Answer: the room-temperature ML-estimated static dielectric constant of Mg2PdO4 is 8.9.

Answer: the room-temperature ML-estimated static dielectric constant of Lu2Au5F21 is 3.97.